Machine-learning estimates for materials that may not exist (not simulated directly)

[ML-r2SCAN+rVV10 with HSE06 band edges] palmierite-type Sr3V2O8(01-15) contacted by α-Ga(111), lattice match 2 (remark: this method failed a lab check): n-type SBH = 0.87 eV
[ML-HSE06 hybrid DFT] BePb2Si2O7 (space group P-421m): ε∞ = 3.65